Machine-learning estimates, not calculations

## HfO2, vacancy-mediated Se_O (V_O partner), q = +2, polar orthorhombic
surrogate r2SCAN results
rate-limiting migration barrier: 1.89 eV